These calculated values have been blurred a little, so none is exact

Task: estimate the approximate HSE06 hybrid DFT result for O on C's site next to Si on C's site in 4H-SiC (space group P63mc).
Answer: charge-state transition level (2+/0) referenced to the VBM 1.82 eV

Q: What does approximate HSE06 hybrid DFT give for interstitial C next to interstitial H in C (space group Fd-3m)?
A: The binding energy E_b (C_i⁰ + H_i⁻ ⇌ (C_i-H_i)⁻, positive if bound) is 3.82 eV.